Rough figures, taken from calculations and perturbed at random

crystal	symmetry	system	functional	remark	result
cuprite (Cu2O)	-	nearest-neighbour configuration of N substituting for O and the N-on-O substitution	approximate HSE06	-	transition level above valence band (-1/-2) 1.07 eV
wurtzite AlN	-	Zn_Al-Zr_Al complex	approximate HSE06	-	thermodynamic 0/-1 level above the valence band 4.56 eV
bixbyite Y2O3	-	interstitial H beside Hf substituting for Y	approximate HSE06	-	(+2/0) level measured from the valence band maximum 3.98 eV
ferroelectric orthorhombic HfO2	-	F on O's site next to Mg on Hf's site	approximate HSE06	the host may rearrange around F_O–Mg_Hf(+1)	ε(+1/-1) referenced to the valence band edge 0.83 eV
germanium	-	In on Ge's site next to S on Ge's site	approximate HSE06	a level of In_Ge–S_Ge(-1) may be missing	energy of the 0/-1 transition above the valence band top 0.2 eV
bixbyite In2O3	Ia-3	Mg on the In site next to an extra, interstitial F atom	approximate HSE06	Mg_In–F_i(0) can rearrange into a lower defect; Mg_In–F_i can rearrange into a lower defect	transition level above valence band (0/-1) 1.04 eV
zircon (ZrSiO4)	-	Al_Si-F_O pair	approximate HSE06	-	ε(+1/0) referenced to the valence band edge 0.08 eV
silicon	-	nearest-neighbor pair of a Zn atom occupying a Si site and Sn replacing a Si atom	approximate HSE06	at or just beyond a band edge in HSE06	E(+1/0) − E_VBM -0.24 eV
α-GaN	-	nearest-neighbour configuration of substitutional Li on the Ga site and substitutional Zn on the Ga site	approximate HSE06	-	-1/-2 level, VBM-referenced 0.71 eV
4H-SiC	-	B_C-V_C pair	approximate HSE06	at or just beyond a band edge in HSE06	transition level above valence band (-1/-2) 3.52 eV
bulk 2H-MoS2	-	W at a Mo site beside C substituting for S	approximate HSE06	at or just beyond a band edge in HSE06	-1/-2 ionization level above the VBM 1.52 eV
α-quartz GeO2	-	Al on Ge's site next to Si on Ge's site	approximate HSE06	-	transition level above valence band (+1/0) 0.32 eV
Hf0.5Zr0.5O2 in hafnia's polar orthorhombic form, with Hf and Zr in alternate (001) planes	-	Al on Zr's site	approximate HSE06	the host may rearrange around Al_Zr(+1)	location of ε(+1/0) above the valence band edge 0.42 eV
bixbyite Sc2O3	-	Al_Sc-V_O pair	approximate HSE06	-	+2/+1 thermodynamic level (from VBM) 3.92 eV
monoclinic ZrO2	-	one Ta atom in place of a host Zr atom with substitutional N on the O site as its nearest neighbour	approximate HSE06	-	+3/0 level relative to the VBM 2.04 eV
h-BN	-	C_B-O_N complex	approximate HSE06	-	energy of the +2/+1 transition above the valence band top 2.27 eV
fluorite CaF2	-	1NN complex of O on the F sublattice with O occupying one F site	approximate HSE06	-	thermodynamic +2/+1 level above the valence band 2.89 eV
cubic BAs	F-43m	Be at a site normally held by B paired with Be substituting for B at nearest-neighbour distance	approximate HSE06	-	location of ε(0/-1) above the valence band edge 0.27 eV
zinc-blende GaAs	F-43m	As occupying one Ga site and the Zn_Ga substitutional defect side by side	approximate HSE06	-	transition level above valence band (+1/0) 0.44 eV
β-Si3N4	P63/m	single Mg atom replacing Si adjacent to O on the N sublattice	approximate HSE06	the host may rearrange around Mg_Si–O_N(-3)	E(-1/-3) − E_VBM 4.95 eV
2H-WSe2	-	single W vacancy in the first coordination shell of a vacant W site	approximate HSE06	v_W–v_W(-3) may not be converged	E(-2/-3) − E_VBM 1.05 eV
wurtzite BeO	-	Li at a Be site	approximate HSE06	-	0/-1 level relative to the VBM 0.94 eV
wurtzite ZnO	-	Cu on Zn's site next to Sn on Zn's site	approximate HSE06	at or just beyond a band edge in HSE06	transition level above valence band (+1/0) 2.94 eV
hexagonal La2O3	P-3m1	N on O's site	approximate HSE06	the host may rearrange around N_O(+5); N_O(+5) may not be converged; N_O(+4) may not be converged	ε(+5/+4) − E_V 1.2 eV